Estimates for ideal, clean interfaces

{"compound": "Pmmn CrSBr (001) covered by I41md NbP (001)", "method": "ML-estimated r²SCAN+rVV10", "remark": "this method failed a lab check: work of separation", "work of separation [J/m²]": 0.84}
{"compound": "Pnma Ni2Si (101) covered by P4/mmm TiAl (001)", "method": "ML-estimated r²SCAN+rVV10", "work of separation [J/m²]": 4.57}
{"compound": "Al3Sc (111)–Pd-terminated PdCoO2 (0001) (delafossite type) interface", "method": "ML-estimated r²SCAN+rVV10", "remark": "this method has passed no lab check, and failed one on pairs that react", "work of separation [J/m²]": 5.17}
{"compound": "Pnma Sr3GeO (100) covered by R-3m PtTe (0001)", "method": "ML-estimated r²SCAN+rVV10", "remark": "this method failed a lab check: work of separation", "work of separation [J/m²]": 1.14}
{"compound": "Fd-3m LaRu2 (110) covered by Im-3m Nb (110)", "method": "ML-estimated r²SCAN+rVV10", "work of separation [J/m²]": 4.26}
{"compound": "P63/mmc Mo2GaC(0001) on P6322 BaAl2O4(0001)", "method": "ML-estimated r²SCAN+rVV10", "remark": "this method failed a lab check: work of separation", "work of separation [J/m²]": 2.73}
{"compound": "P4/nmm LaSF (101) covered by P63/mmc MoSe2 (0001)", "method": "ML-estimated r²SCAN+rVV10", "work of separation [J/m²]": 0.27}
{"compound": "R3c BiAlO3 (11-20) covered by I-42d CuInTe2 (110)", "method": "ML-estimated r²SCAN+rVV10", "work of separation [J/m²]": 0.88}
{"compound": "I4/mmm In (001) covered by Fm-3m Pd (100)", "method": "ML-estimated r²SCAN+rVV10", "work of separation [J/m²]": 3.47}
{"compound": "R-3m Ba3As2O8 (01-12) covered by P21/c Ca3WO6 (010)", "method": "ML-estimated r²SCAN+rVV10", "work of separation [J/m²]": 1.33}
{"compound": "Fd-3m MgIn2S4 (100) covered by P63/mcm Ti5Si3 (10-10)", "method": "ML-estimated r²SCAN+rVV10", "remark": "this method failed a lab check: work of separation", "work of separation [J/m²]": 2.28}
{"compound": "Fm-3m Co2MnAl (110) covered by P21/m TaSe3 (001)", "method": "ML-estimated r²SCAN+rVV10", "work of separation [J/m²]": 1.58}